Surrogate-model predictions

Calculations on P63mc InN(10-10) on Fdd2 Ag2O3(110) with ML-estimated r²SCAN+rVV10 yield a work per unit area to separate the interface into two free surfaces of 2.5 J/m2.
Calculations on cubic TiC(100) covered by hexagonal MoP(0001) with ML-estimated r²SCAN+rVV10 yield a work per unit area to separate the interface into two free surfaces of 4.2 J/m2.
Calculations on hexagonal LiO(0001) covered by SiC(110) [F-43m] with ML-estimated r²SCAN+rVV10 yield a work per unit area to separate the interface into two free surfaces of 1.3 J/m2.
With ML-estimated r²SCAN+rVV10, we obtain for orthorhombic RuSb2(101) covered by cubic V(110) (remark: this method failed a lab check: work of separation) a work per unit area to separate the interface into two free surfaces of 3.6 J/m2.